IrGe on AlGaN2(0001) was studied in ML-r2SCAN with HSE06 band edges (remark: this method failed a lab check), where its n-type SBH equals 2.02 eV.